Machine-learning estimates, not calculations

## zinc-blende ZnSe (F-43m, no. 216), Cr_i migration, neutral
ML-r2SCAN results
migration barrier: 0.53 eV

## ZrSiO4 (I41/amd), Hf on Zr's site next to Ta on Si's site
surrogate HSE06 results
complex binding energy ((Hf_Zr–Ta_Si)[1-] formed from Hf_Zr[0] + Ta_Si[1-], isolated defects minus complex): 0.47 eV

## B4 ZnO, nearest-neighbor Cl_O–Ta_Zn pair
estimated HSE06 results
remark: shallow levels aren't counted
charge-state transition level (2+/3+) referenced to the VBM: 1.64 eV

## h-BN (P63/mmc), Mg on B's site next to Zn on B's site
ML-estimated HSE06 results
complex binding energy ((Mg_B–Zn_B)[2-] formed from Mg_B[1-] + Zn_B[1-], isolated defects minus complex): -0.96 eV

## diamond cubic Si (Fd-3m), Ag on Si's site next to Au on Si's site
surrogate HSE06 results
complex binding energy ((Ag_Si–Au_Si)[1-] formed from Ag_Si[0] + Au_Si[1-], isolated defects minus complex): 1.71 eV

## theta-Al2O3, nearest-neighbor S_O–Co_i pair
ML-HSE06 results
complex binding energy ((S_O–Co_i)[3+] formed from S_O[1+] + Co_i[2+], isolated defects minus complex): -0.65 eV

## 4H-SiC (P63mc, no. 186), vacancy-mediated Y diffusion on the Si sublattice, -2 charge state
ML-predicted r2SCAN results
migration barrier: 3.64 eV

## cubic BAs (F-43m, no. 216), nearest-neighbor Va_As–Ni_i pair
estimated HSE06 results
remark: shallow levels aren't counted
charge-state transition level (1-/0) under the CBM: 0.82 eV